# Output of a DFT surrogate for possibly hypothetical materials (not calculations)

Sc5SnBi4(101) surface (space group I4/m) / ML-r²SCAN+rVV10 / work function Φ: 4.06 eV
amorphous Si93Ca7 oxynitride with 15% N / ML-r²SCAN+rVV10 (remark: a learned potential made the glass) / Young's modulus: 87 GPa
K2SnTe2 (space group P21/c) / ML-r2SCAN meta-GGA / estimated band gap: 1.41 eV
LiMgBeBC2 (space group R-3m) / ML-r2SCAN meta-GGA / estimated band gap: 1.11 eV
RaLa2F8 (space group C2/m) / ML-HSE06 hybrid DFT / estimated band gap: 9.04 eV
In0.3125Ga0.6875As0.1875Sb0.8125/In0.0625Ga0.9375Sb on InP(001) / ML-HSE06+SOC (remark: this method failed a lab check) / conduction band offset ΔEc (positive if lower in In0.3125Ga0.6875As0.1875Sb0.8125): 0.25 eV
V28Zn7Ga10C15 (space group P-3m1) / ML-r2SCAN meta-GGA / estimated band gap: 0.00 eV
interface of CaxPb1−xSnO3 (x = 0.5) with NaTaxNb1−xO3 (x = 0.25), strained to YScO3 (001) / an ML model of a dielectric-dependent hybrid+SOC (remark: this method failed a lab check) / conduction band offset ΔEc (positive if lower in Ca0.5Pb0.5SnO3): -0.84 eV
V2Pd6Rh (space group C2/m) / ML-r2SCAN meta-GGA / intraband plasma frequency: 2.89 eV
Rb4LiTa2AgO8 (space group P63mc), neutral Ta vacancy, Ta-rich / ML-r2SCAN meta-GGA / energy of formation: 12.59 eV
melt-quenched amorphous Si0.58La0.34Al0.08O1.28N0.34 / an ML model of a learned potential / density: 4.11 g/cm^3
YPtZn2 (space group Pm) / ML-r2SCAN meta-GGA / shear modulus of elasticity: 34.2 GPa